Machine-learning estimates for real and hypothetical materials (not first-principles results).

- (311) orthorhombic Al$_2$F$_7$K surface (space group Cmme): ML-DFT (r2SCAN) surface formation energy 0.63 J/m^2
- (110) orthorhombic C$_8$H$_4$N$_4$O$_2$Pb surface (space group C222$_1$), from the bulk band edges: ML-hybrid DFT (HSE06) ionisation energy 6.89 eV
- triclinic BaCo$_4$O$_{12}$Sr$_3$ (space group P1): ML-r²SCAN+U B$_0$ 97 GPa
- cubic PtP$_2$(100) with a rhombohedral Ni$_3$S$_2$(10-11) overlayer: ML-r²SCAN+rVV10 with HSE06 band edges (remark: this method failed a lab check) n-SBH 0.97 eV